ML estimates for possibly hypothetical materials

We ran ML-r²SCAN on a crystalline RuV gate on a-ZrO2, with 7 O/nm² at the interface (remark: a learned potential made the glass) and found that its unrelaxed work of adhesion is 3.04 J m-2.